# A fitted model's guesses for known or invented materials (not first-principles results)

- melt-quenched amorphous gallium-silicon-selenium (24 at.% Ga, 10 at.% Si and 66 at.% Se): ML-r2SCAN+D3 (remark: a learned potential made the glass) estimated gap without tail states 1.85 eV